# Surrogate-model predictions for known or invented materials

Formula & Symmetry & System & Functional & Remark & Result \\
\hline
amorphous Ir$_{62}$Nb$_{38}$ alloy & - & - & ML-r2SCAN meta-GGA & a learned potential made the glass & density 14.52 g/cm^3 \\
V$_2$Mn$_4$Ca$_3$O$_{15}$ & No. 166 & (01$\bar{1}$8) face, from the bulk band edges & ML-r2SCAN meta-GGA & - & ionization potential 5.73 eV \\
Ga$_3$InBa$_2$ & No. 69 & (110) face & ML-r2SCAN meta-GGA & - & electron work function 3.08 eV \\
interface of Ga$_{0.625}$Al$_{0.375}$As with In$_{0.1875}$Ga$_{0.8125}$As$_{0.3125}$P$_{0.375}$Sb$_{0.3125}$ on a (110) GaAs$_{0.125}$P$_{0.875}$ substrate & - & - & ML-HSE06+SOC & this method failed a lab check & VBO (Al$_{0.375}$Ga$_{0.625}$As relative to In$_{0.1875}$Ga$_{0.8125}$As$_{0.3125}$P$_{0.375}$Sb$_{0.3125}$) -0.66 eV \\
Cr$_4$Y$_3$LaO$_{12}$ & No. 6 & - & ML-r2SCAN meta-GGA & - & predicted bandgap energy 2.56 eV \\
MoAlO$_4$Br & No. 14 & (010) face, from the bulk band edges & ML-HSE06 hybrid DFT & - & ionization potential 8.17 eV \\
interface of Ge with ZnSe$_{0.9375}$S$_{0.0625}$ on a (110) ZnS$_{0.1875}$Se$_{0.8125}$ substrate & - & - & ML-HSE06+SOC & this method failed a lab check & VBO (Ge relative to ZnS$_{0.0625}$Se$_{0.9375}$) 1.62 eV \\
Zn$_4$CdO$_5$ & No. 160 & O diffusing interstitially, path: the easiest & ML-r²SCAN on a learned potential's paths & - & migration barrier 1.01 eV \\
Ga$_2$InTe$_3$ & No. 12 & Cl on the Te site, growth conditions giving the lowest defect formation energy & ML-r²SCAN+rVV10 with HSE06 band edges & further charges may be stable & formation energy ΔE$_f$ with the Fermi level at the center of the bandgap 1.00 eV \\
Mg$_{0.6}$As$_{0.4}$O$_{1.6}$/Ge gate stack & - & - & ML-r²SCAN with hybrid band edges & a learned potential made the glass; this method failed a lab check & electron injection barrier 2.04 eV \\
H-terminated diamond(111)–TiC interface & - & - & ML-r2SCAN meta-GGA & - & interface energy per unit area 0.79 J/m² \\
Ca$_2$AsI(0001) (R$\bar{3}$m) covered by La$_2$Zr$_2$O$_7$(110) (Fd$\bar{3}$m) & - & - & ML-r²SCAN+rVV10 & this method failed a lab check & interfacial work of separation 0.22 J/m² \\
Cr$_4$MnCoS$_8$ & No. 216 & (110) face & ML-r2SCAN meta-GGA & - & surface formation energy 0.96 J/m² \\
Pr$_3$TiTa$_2$ & No. 194 & (21$\bar{3}$0) face & ML-r2SCAN meta-GGA & - & electron work function 2.87 eV \\
amorphous Y81Zr10B5Mg4 & - & - & ML-r2SCAN meta-GGA & a learned potential made the glass & formation energy E$_f$ 0.10 eV atom⁻¹ \\
Ga$_3$AlLa$_4$P$_4$F$_4$ & No. 30 & - & ML-r2SCAN meta-GGA & - & plasma energy 2.00 eV \\